These calculated values have been blurred a little, so none is exact.

Using approximate r2SCAN+rVV10 with HSE06 band edges, we find that the Ec(CdS) - Ec(CaMg2As2) for the hexagonal CdS (10-10)/trigonal CaMg2As2 (10-11) heterointerface is -0.96 eV.
The predicted Ec(AlGaAs2) - Ec(Si3N4) for the tetragonal AlGaAs2 (100) [zincblende (110)]/hexagonal Si3N4 (10-10) heterointerface, using approximate r2SCAN+rVV10 with HSE06 band edges, is -3.45 eV.
Approximate r2SCAN+rVV10 with HSE06 band edges puts the Ec(SrMoO4) - Ec(YF3) for the tetragonal SrMoO4 (112)/orthorhombic YF3 (101) heterointerface at about -3.3 eV.
The table lists the approximate r2SCAN+rVV10 with HSE06 band edges Ec(ZrSe2) - Ec(Nb2O5) for P-3m1 ZrSe2(0001) on C2/c Nb2O5(111) as -1.3 eV.
Turning to the orthorhombic Al2TiO5 (010)/tetragonal AlInP2 (100) [zincblende (110)] heterointerface, the approximate r2SCAN+rVV10 with HSE06 band edges Ec(Al2TiO5) - Ec(AlInP2) amounts to -0.3 eV.
Note on the tetragonal ThOS (001)/cubic InSb (110) heterointerface: Ec(ThOS) - Ec(InSb) with approximate r2SCAN+rVV10 with HSE06 band edges is about -0.40 eV.
Question: For the monoclinic B4C (010)/hexagonal BaAgSb (10-12) heterointerface, what is the Ec(B4C) - Ec(BaAgSb) in approximate r2SCAN+rVV10 with HSE06 band edges? Answer: about 1.5 eV.
For the perovskite CaSnO3 (100)/antiperovskite Na3OCl (110) heterointerface, the Ec(CaSnO3) - Ec(Na3OCl) expected from approximate r2SCAN+rVV10 with HSE06 band edges is about -2.67 eV.
For the tetragonal Ba2HfS4 (110)/rhombohedral YOF (01-12) heterointerface, approximate r2SCAN+rVV10 with HSE06 band edges gives the Ec(Ba2HfS4) - Ec(YOF) as about -2.51 eV.
Approximate r2SCAN+rVV10 with HSE06 band edges Ec(Si3N4) - Ec(SiC2N4) for the trigonal Si3N4 (10-10)/cubic SiC2N4 (110) heterointerface: 0.31 eV.
In the case of I41/a HfGeO4(001) on F-43m BAs(100), the Ec(HfGeO4) - Ec(BAs) from approximate r2SCAN+rVV10 with HSE06 band edges is about -0.9 eV.
The approximate r2SCAN+rVV10 with HSE06 band edges number for the Ec(FeGa3) - Ec(InGaAs2) of the tetragonal FeGa3 (001)/tetragonal InGaAs2 (100) [zincblende (110)] heterointerface is 0.40 eV.
